Estimates, from a fitted model

For each compound: ML-estimated volume per atom [Å³]; ML-estimated Debye temperature θ_D [K]; ML-estimated thermal conductivity [W/m·K]
Lu7 Rb1 Se11: 27.8 195 1.67
TlC₃N₄ClH₆: 12.47 209 1.08
Cu1 O14 P4 Sc2: 12.57 507 3.53
I12 La6 Na1 Sn1: 41.4 135 0.488
ZnZr4O2N4H4: 10.30 512 3.19
Ce2 O9 Se3: 15.46 277 1.74
Na1 O16 S4 Sb3: 14.33 291 1.51
Ba₀.₇Li₂Cd₀.₃GeO₄: 12.55 418 2.02
RbNaLaTaO5: 16.05 330 1.36
MnNaS4Yb: 21.6 243 1.62
Eu1 K3 O7 Si2: 15.54 381 2.84
Cs2Hf3OF12 (R-3m): 15.47 241 1.26
Ge2 Pd1: 16.96 257 24.6
Cl1 Cs1 N1 O4 Pt1: 19.44 164 1.33
B2ZnTa2O7: 10.77 448 3.12
CaTm9Sc3S19: 22.1 300 1.51
Cd1 Cl1 H8 O3 P1 Zn6: 13.28 295 1.17
GdO₀.₈F₀.₂BiSSe: 22.2 211 1.14
Cs2 Mo1 O6 S1: 19.36 200 1.15
Cs3K2PrTeBr12: 38.2 122 0.273
Ca1 H3 Pd1: 10.20 379 41.1
Te₂C₁₂SH₁₅: 11.58 223 2.52
Cl1 K1 O6 P4 (P6/mmm, No. 191): 17.26 292 3.34
Dy5O2I9: 32.9 137 0.84